Estimates for ideal, clean interfaces

| Compound | Theory | Remark | Ideal work of separation (W_sep) [J m-2] |
|---|---|---|---|
| I4122 CdAs2(100) on Pnma BiCuS2(100) | ML-estimated r2SCAN+rVV10 | - | 0.6 |
| half-Heusler TaRuSb(110)/orthorhombic Na2PtO2(001) interface | ML-estimated r2SCAN+rVV10 | - | 1.3 |
| tetragonal InBi(102)/hexagonal AlN(11-20) interface | ML-estimated r2SCAN+rVV10 | this method failed a lab check: work of separation | 0.7 |
| P4/mbm Mo3B2(100) on C2/m CoGe(100) | ML-estimated r2SCAN+rVV10 | - | 4.2 |
| trigonal CaMg2N2(10-11)/cubic AlAs(110) interface | ML-estimated r2SCAN+rVV10 | - | 0.7 |
| anti-ThCr2Si2-type La2BiO2(101)/orthorhombic Pd2B(010) interface | ML-estimated r2SCAN+rVV10 | - | 1.7 |
| rutile IrO2(110)/tetragonal K2UO4(001) interface | ML-estimated r2SCAN+rVV10 | this method failed a lab check: work of separation | 0.8 |
| trigonal Co2AlSi2(11-20)/antifluorite Rh2P(110) interface | ML-estimated r2SCAN+rVV10 | - | 3.6 |
| β′-TaRu(101)/orthorhombic BaSi2O5(100) interface | ML-estimated r2SCAN+rVV10 | this method failed a lab check: work of separation | 1.1 |
| cubic TiRu(100)/C15 YPt2(110) interface | ML-estimated r2SCAN+rVV10 | - | 4.2 |
| tetragonal CoSn2(100)/tetragonal Ta2Ni(101) interface | ML-estimated r2SCAN+rVV10 | - | 3.4 |
| cubic Mo3Ga(110)/cubic TaIr3(100) interface | ML-estimated r2SCAN+rVV10 | - | 5.6 |
| tetragonal Ni3P(110)/cubic ZnSe2(110) interface | ML-estimated r2SCAN+rVV10 | this method failed a lab check: work of separation | 1.4 |
| AuCu3-type TmIn3(100)/hexagonal La10Si8O3(10-10) interface | ML-estimated r2SCAN+rVV10 | - | 1.8 |
| Fm-3m MgSe(100) on F-43m ScAuSn(110) | ML-estimated r2SCAN+rVV10 | - | 0.8 |
| tetragonal ZnF2(101)/cubic CsH(100) interface | ML-estimated r2SCAN+rVV10 | - | 0.5 |